Estimates, from a fitted model

Each compound, then its ML-estimated thermal conductivity [W/(m K)]
Sm3Tl5O12 | 2.52
Sb2PdS6 | 4.61
AsO | 3.71
FeAs2O6 | 8.4
Be0.8Zr0.2Hg2Se3 | 0.56
Cl5H2Rb3 | 0.87
LiHg2Br5 | 0.400
CuCo0.4Sn1.6S4 | 1.07
PrNi2As2 | 15.2
Ag3S4I | 0.309
IBr3 | 0.76
AlS0.2Te0.8 | 3.80
YKO2 | 6.6
Ca1.004Mg0.8838Mn0.003Fe0.011Co0.0982C2O6 | 4.98
RbLu(WO4)2 | 2.71
BaLiP0.9Sn0.1 | 1.52